Estimates, from a fitted model

For each compound: ML-estimated workfunction [eV]; ML-estimated linear thermal expansion coefficient [ppm/K]; ML-estimated melting point [K]; ML-estimated highest phonon frequency [cm⁻¹]; ML-estimated formation enthalpy [eV/atom]
BCuSeF | 4.89 13 810 1151 -1.0
ZnPtS3 | 5.61 10 1200 374 -0.57
Ba2LiCI3N2 | 4.03 25 1000 1501 -1.3
Zr0.4Ti0.6C0.91 | 4.15 7.7 3300 639 -1.0
Ta2Te4As | 4.78 11 1500 239 -0.48
BiP | 4.44 12 770 276 -0.02
GeMnS2 | 4.77 14 1100 332 -0.66
ZrS0.64Se1.36 | 5.28 13 1500 310 -1.6